In place of calculations or measurements, all entries below give a machine-learned model's estimate of what the named method would yield. Some random noise has been added.

For Sn on Ge(001) with one Zn atom in an interstitial position at the interface (remark: an idealized interface), surrogate r2SCAN gives the bulk-to-interface transfer energy (dopant energy at the best interface site minus that in the semiconductor) as about -1.8 eV.
Here the binding energy (neutral pair relative to its separate neutral parts, positive if bound) for Co at an interstitial site and Ti on the Ge sublattice in adjacent positions in the Ge (Fd-3m) lattice is given by surrogate HSE06 as about 1.04 eV.
Note that the surrogate r2SCAN segregation energy (dopant energy at the best interface site minus that inside the semiconductor) for B occupying one Si site sitting between the YTe (relaxed from COD 9008769) film and the SiGe(110) surface (remark: an idealized interface) is about -0.3 eV.
The surrogate r2SCAN data give the segregation energy (energy change on moving the dopant from inside the semiconductor to its most stable interface site) for the Se-on-Ge substitution at the buried interface of Hf5Si3 (Mn5Si3 type)-covered Ge(001) (remark: an idealized interface) as -3.4 eV.
In this work, the dopant segregation energy (best interface site relative to the semiconductor interior, negative if the interface is preferred) for an extra Mo atom between lattice sites at the boundary between Si(001) and a film of TiRu (relaxed from COD 1537946) (remark: an idealized interface) at the surrogate r2SCAN level is about -2.2 eV.
Within surrogate HSE06, the binding energy for the first-neighbour pair formed by the Te monovacancy and a vacancy on the Te sublattice in monolayer MoTe2 (remark: all defects neutral) comes to 0.8 eV.
